Estimates for ideal, clean interfaces

compound; theory; remark; result
P-31c Ti6O(0001) on P-3m1 Sb2Te(0001); ML-predicted r2SCAN+rVV10; -; separation work 2.04 J m-2
Pnma lanthanum indate (100) on Fm-3m rubidium selenide (110); ML-predicted r2SCAN+rVV10; -; separation work 0.91 J m-2
R-3c nickel carbide (11-23) on I4/mmm diplatinum silicide (101); ML-predicted r2SCAN+rVV10; -; separation work 3.03 J m-2
F-43m LiAlSi(110) on Pnma SrSnO3(001); ML-predicted r2SCAN+rVV10; -; separation work 2.15 J m-2
Pbam Ru5Si3(100) on I4/mmm Pa(101); ML-predicted r2SCAN+rVV10; -; separation work 5.98 J m-2
P6/mmm ThIr5(0001) on Pnma neodymium gallate (110); ML-predicted r2SCAN+rVV10; this method failed a lab check: work of separation; separation work 2.21 J m-2
zirconium monosilicide (111)/cadmium(0001) interface; ML-predicted r2SCAN+rVV10; this method has passed no lab check, and failed one on pairs that react; ideal work of separation (W_sep) 1.59 J m-2
P63/mmc osmium(10-11) on Fm-3m titanium carbide (100); ML-predicted r2SCAN+rVV10; -; separation work 4.14 J m-2
Cmcm Sr3Sn2O7(100) on Ibam silicon disulfide (010); ML-predicted r2SCAN+rVV10; -; separation work 0.31 J m-2
P4/nmm zirconium monosulfide (001) on Fd-3m YPt2(110); ML-predicted r2SCAN+rVV10; -; separation work 1.59 J m-2
Fm-3m Al(100) on Immm Na2PtO2(010); ML-predicted r2SCAN+rVV10; this method failed a lab check: work of separation; separation work 1.05 J m-2
P63/mmc magnesium(10-10) on Cmcm CsCuO(100); ML-predicted r2SCAN+rVV10; this method failed a lab check: work of separation; separation work 0.71 J m-2